Surrogate-model predictions

SrMg(111) on an Ag3Sn(100) substrate was studied in estimated r2SCAN+rVV10, where its work of separation equals 1.62 J/m2.

Within estimated r2SCAN+rVV10, LaAsTe(001) on an AlAs(100) substrate is found to have a work of separation of 1.16 J/m2.

Within estimated r2SCAN+rVV10, DyH2(111) on a HoMg(110) substrate is found to have a work of separation of 1.45 J/m2.

Within estimated r2SCAN+rVV10, Pb(100) on an AgLaOS(001) substrate (remark: this method failed a lab check: work of separation) is found to have a work of separation of 1.17 J/m2.